Estimated by a model fitted to DFT

estimated r2SCAN+rVV10 predicts that the monoclinic CuAl(10-1)/scheelite CaWO4(101) interface (remark: this method failed a lab check: work of separation) has a separation work of 0.91 J/m². estimated r2SCAN+rVV10 predicts that the cubic ZrRu(110)/perovskite KMgH3(110) interface (remark: this method failed a lab check: work of separation) has a separation work of 1.95 J/m². estimated r2SCAN+rVV10 predicts that the L21 Co2FeAl(110)/orthorhombic MoO3(100) interface (remark: this method failed a lab check: work of separation) has a separation work of 1.51 J/m². estimated r2SCAN+rVV10 predicts that the cubic CoSi2(111)/hexagonal ZnO(0001)A interface (remark: this method failed a lab check: work of separation) has a separation work of 2.44 J/m². estimated r2SCAN+rVV10 gives the orthorhombic Ag3PS4(100)/CaFe2O4-type SrY2O4(001) interface a separation work of 0.79 J/m². estimated r2SCAN+rVV10 predicts that P63/mmc Tm(10-10) on P4/nmm LaOF(101) (remark: this method failed a lab check: work of separation) has a separation work of 1.61 J/m². estimated r2SCAN+rVV10 predicts that P6/mmm NbB2(10-11) on Fm-3m BaSe(100) (remark: this method failed a lab check: work of separation) has a separation work of 0.77 J/m². estimated r2SCAN+rVV10 predicts that Rh(111)/YTaO4(010) (remark: this method failed a lab check: a work of adhesion's change between two substrates) has an ideal work of separation (W_sep) of 0.96 J/m². estimated r2SCAN+rVV10 gives the matlockite-type PbBrF(001)/cubic SiC2N4(100) interface a separation work of 0.44 J/m². estimated r2SCAN+rVV10 gives the rhombohedral ZnTiO3(0001)/rhombohedral IrF3(0001) interface a separation work of 2.33 J/m². estimated r2SCAN+rVV10 gives P4/mmm FePd(001) on R-3m KDyS2(10-14) (remark: this method failed a lab check: work of separation) a separation work of 1.52 J/m². estimated r2SCAN+rVV10 predicts that the cubic ScPdSb(110)/cubic CdTe(100) interface has a separation work of 1.07 J/m². estimated r2SCAN+rVV10 predicts that the rock-salt ThSe(100)/orthorhombic Ba2ZnAs2(010) interface (remark: this method failed a lab check: work of separation) has a separation work of 0.56 J/m². estimated r2SCAN+rVV10 predicts that Fm-3m Au(111) on I41/a SrZnF4(101) (remark: this method failed a lab check: work of separation) has a separation work of 0.58 J/m². estimated r2SCAN+rVV10 gives the orthorhombic HfSi2(010)/perovskite Ti3AlC(100) interface a separation work of 3.67 J/m². estimated r2SCAN+rVV10 gives the rhombohedral SrCN2(01-12)/cubic BAs(110) interface a separation work of 0.35 J/m². estimated r2SCAN+rVV10 predicts that the cubic TiC(100)/cubic AgSbF6(100) interface (remark: this method failed a lab check: work of separation) has a separation work of 1.58 J/m². estimated r2SCAN+rVV10 gives R-3c Ga2O3(0001) on Fm-3m BaF2(111) a separation work of 0.86 J/m². estimated r2SCAN+rVV10 predicts that Sc(0001)/SnO(001) (remark: this method failed a lab check: a work of adhesion's change between two substrates) has an ideal work of separation (W_sep) of 1.25 J/m². estimated r2SCAN+rVV10 gives Cd(0001)/MoB(110) (remark: this method has passed no lab check, and failed one on pairs that react) an ideal work of separation (W_sep) of 1.89 J/m². estimated r2SCAN+rVV10 gives the trigonal Ni2In3(01-11)/tetragonal HgCdTe2(001) [zincblende (100)] interface (remark: this method failed a lab check: work of separation) a separation work of 0.93 J/m². estimated r2SCAN+rVV10 predicts that the CrB-type NiB(110)/cubic CdTe(110) interface (remark: this method failed a lab check: work of separation) has a separation work of 1.2 J/m². estimated r2SCAN+rVV10 predicts that the monoclinic TiO(20-1)/δ-NbN(100) interface has a separation work of 1.62 J/m². estimated r2SCAN+rVV10 predicts that R-3 CaSnO3(0001) on R-3m Ba2PCl(0001) has a separation work of 0.21 J/m².